monoclinic Ti2Al7Ag3 in C2/m, #12 by ML-DFT (r2SCAN) => predicted band gap 0.00 eV
Li(110)–TiO2-terminated SrTiO3(001) (cubic perovskite type) interface by ML-r2SCAN+rVV10 (remark: this method failed a lab check) => work of separation 2.05 J/m^2
triclinic Sc12O17 in P-1, #2 by ML-DFT (r2SCAN) => enthalpy of formation -3.74 eV atom⁻¹
Al4GeSiTe2 in P3m1, temperature: 300 by ML-r2SCAN+rVV10 => isotopically pure average lattice thermal conductivity at 300 K (r2SCAN, BTE) 21.6 W/m-K